Q: What does ML-r2SCAN + SOC give for C$_{19}$Ag$_{17}$NO$_{3}$ (P-1)?
A: The spin-splitting coefficient α for conduction electrons is 0.000 eV Å.

Q: What does ML-DFT-r2SCAN give for Cu2Si2Ni3W (P4/mmm)?
A: The electron spin polarisation at ε$_{F}$ is -2 %.